Values estimated by a neural network for materials that may not exist (not first-principles results)

At the ML-r²SCAN+rVV10 level, NaAuBr₄ (space group C2/c) shows a cohesive energy with SOC of 2.46 eV/atom.
According to ML-DFT-r2SCAN, YIn2SbAs2O9 (space group P63mc) has a cohesive energy with SOC of 4.65 eV/atom.
According to ML-DFT-r2SCAN, Zr₆C₂NS₃ (space group C2/m) has a cohesive energy with SOC of 6.80 eV/atom.
According to ML-DFT-r2SCAN, MgTa₂Te₄ (space group Imm2) has a cohesive energy with SOC of 4.04 eV/atom.
At the ML-r²SCAN+rVV10 level, NaLiHgBr₄ (space group Imma) shows a cohesive energy with SOC of 2.43 eV/atom.
At the ML-DFT-r2SCAN level, NiPt₅Sn (space group P4/mmm) shows a cohesive energy with SOC of 4.93 eV/atom.
According to ML-DFT-r2SCAN, MgZn₆RhSe (space group P4/mmm) has a cohesive energy with SOC of 2.25 eV/atom.
At the ML-r²SCAN+rVV10 level, K₃AuTe (space group P2₁/m) shows a cohesive energy with SOC of 2.46 eV/atom.
At the ML-DFT-r2SCAN level, Mg3Fe3Cu2Pt4 (space group P3m1) shows a cohesive energy with SOC of 4.31 eV/atom.
According to ML-DFT-r2SCAN, Ba₂Fe₃AgGa₄ (space group P4̄m2) has a cohesive energy with SOC of 3.32 eV/atom.
At the ML-DFT-r2SCAN level, Pd₂Ge₃ (space group Pbca) shows a cohesive energy with SOC of 4.17 eV/atom.
At the ML-DFT-r2SCAN level, Zr3Ca2Ni (space group Imma) shows a cohesive energy with SOC of 4.18 eV/atom.